Values estimated by a neural network for materials that may not exist.

| Compound | Space group | Functional | Enthalpy of formation [eV atom⁻¹] |
|---|---|---|---|
| Sc₂Ir₂In | P4/mbm | ML-r²SCAN | -0.83 |
| K₁₆LiI₈Mn₇H₄₈ | P3̄m1 | ML-r2SCAN+rVV10 | -0.45 |
| YCoNiP₂ | I4̄m2 | ML-r²SCAN | -1.04 |
| In₇Ga₁₆MoN₂₄ | Pm | ML-HSE | -0.30 |